Surrogate-model predictions:

## YMo$_{2}$Si$_{2}$C in P4/mmm, No. 123
ML-r2SCAN results
unscreened Drude plasma energy: 3.97 eV

## La$_{2}$GeN in P6$_{3}$/mmc, No. 194
ML-r2SCAN results
unscreened Drude plasma energy: 2.95 eV